Fm-3m SrCl2 (110) covered by I4/mmm In (101) by ML-r2SCAN+rVV10 with HSE06 band edges (remark: this method failed a lab check) → n-type Schottky barrier height 2.71 eV
Im-3m Ta(110) on P63mc AlN(11-20) by ML-r2SCAN+rVV10 with HSE06 band edges (remark: this method failed a lab check) → n-type Schottky barrier height 2.37 eV
I4_1/amd TbPO4 (100) covered by P-62m TaN (11-20) by ML-r2SCAN+rVV10 with HSE06 band edges (remark: this method failed a lab check; 4f levels left out) → n-type Schottky barrier height 4.61 eV
Pm-3m ZrIr3(100) on P63/mmc WSe2(0001) by ML-r2SCAN+rVV10 with HSE06 band edges (remark: this method failed a lab check) → n-type Schottky barrier height 0.60 eV
P-42m AgAl5Se8 (001) covered by Fm-3m TiN (100) by ML-r2SCAN+rVV10 with HSE06 band edges (remark: this method failed a lab check) → n-type Schottky barrier height 0.13 eV
P-3m1 Ba3MgNb2O9 (0001) covered by Fm-3m Cu (100) by ML-r2SCAN+rVV10 with HSE06 band edges (remark: this method failed a lab check) → n-type Schottky barrier height 1.16 eV
F-43m SiC (110) covered by I4/mcm CuAl2 (211) by ML-r2SCAN+rVV10 with HSE06 band edges (remark: this method failed a lab check) → n-type Schottky barrier height 0.60 eV
P4_2/mnm SnO2 (100) covered by Cmcm YSi (111), coincidence cell 2 by ML-r2SCAN+rVV10 with HSE06 band edges (remark: this method failed a lab check) → n-type Schottky barrier height -0.60 eV
P6/mmm LaGa2(0001) on P42/mnm TiO2(101) by ML-r2SCAN+rVV10 with HSE06 band edges (remark: this method failed a lab check) → n-type Schottky barrier height 0.36 eV
P-4m2 AlInP2 (100) [zincblende (110)] covered by C2/m Nb2Se (100), coincidence cell 2 by ML-r2SCAN+rVV10 with HSE06 band edges (remark: this method failed a lab check) → n-type Schottky barrier height 1.02 eV
Pmc2_1 ScAlN2 (010) [wurtzite (10-10)] covered by Fm-3m Rh (110) by ML-r2SCAN+rVV10 with HSE06 band edges (remark: this method failed a lab check) → n-type Schottky barrier height 2.46 eV
P6_3/mmc MoSe2 (0001) covered by P6/mmm YSi2 (11-20), coincidence cell 2 by ML-r2SCAN+rVV10 with HSE06 band edges (remark: this method failed a lab check) → n-type Schottky barrier height 0.27 eV
Pm-3m Na3OCl (110) covered by Pm-3m BaMoO3 (100) by ML-r2SCAN+rVV10 with HSE06 band edges (remark: this method failed a lab check) → n-type Schottky barrier height 0.70 eV
I-42d AgAlTe2 (101) covered by I4/mcm CoSn2 (110) by ML-r2SCAN+rVV10 with HSE06 band edges (remark: this method failed a lab check) → n-type Schottky barrier height 1.18 eV
R-3m TlBiTe2 (10-14) covered by P4_2/mnm MoO2 (100) by ML-r2SCAN+rVV10 with HSE06 band edges (remark: this method failed a lab check) → n-type Schottky barrier height 0.17 eV
P31c Ge3N4 (10-10) covered by Im-3m Ta (100) by ML-r2SCAN+rVV10 with HSE06 band edges (remark: this method failed a lab check) → n-type Schottky barrier height 1.12 eV
Pnma SrTa2O6 (001) covered by Fd-3m MgCu2 (110) by ML-r2SCAN+rVV10 with HSE06 band edges (remark: this method failed a lab check) → n-type Schottky barrier height 0.31 eV
Fm-3m CdO (100) covered by I4/mmm TiAl3 (112) by ML-r2SCAN+rVV10 with HSE06 band edges (remark: this method failed a lab check) → n-type Schottky barrier height -1.06 eV
P6_3/mmc SrCuAs (10-10) covered by Pnma IrSi (010) by ML-r2SCAN+rVV10 with HSE06 band edges (remark: this method failed a lab check) → n-type Schottky barrier height 0.66 eV
Pnma SrSnO3 (001) covered by I4/mcm Ta2Ni (110) by ML-r2SCAN+rVV10 with HSE06 band edges (remark: this method failed a lab check) → n-type Schottky barrier height -0.15 eV
F-43m ZnS (110) covered by Pnnm CuSe2 (010), coincidence cell 2 by ML-r2SCAN+rVV10 with HSE06 band edges (remark: this method failed a lab check) → n-type Schottky barrier height 2.15 eV
I4_1/a BaWO4 (001) covered by Pm-3m VTc (100) by ML-r2SCAN+rVV10 with HSE06 band edges (remark: this method failed a lab check) → n-type Schottky barrier height 1.30 eV
Amm2 BaTiO3 (010) covered by Fd-3m NdPt2 (110) by ML-r2SCAN+rVV10 with HSE06 band edges (remark: this method failed a lab check; 4f levels left out) → n-type Schottky barrier height 0.23 eV
R-3c AlF3 (01-12) covered by Pmmn Cu3Al (001) by ML-r2SCAN+rVV10 with HSE06 band edges (remark: this method failed a lab check) → n-type Schottky barrier height 2.32 eV